{"formula": "titanium carbide (Ti₇C₆)", "sg": "#2", "case": "(010) slab", "xc": "ML-r2SCAN", "WF [eV]": 3.88}
{"formula": "GdMnCo intermetallic", "sg": "#123", "case": "(001) slab", "xc": "ML-r2SCAN", "WF [eV]": 2.74}
{"formula": "zirconium copper phosphide (ZrCuP)", "sg": "#194", "case": "(101̄4) slab", "xc": "ML-r2SCAN", "WF [eV]": 4.04}
{"formula": "Sc₂ZnGa₅ intermetallic", "sg": "#123", "case": "(101) slab", "xc": "ML-r2SCAN", "WF [eV]": 4.09}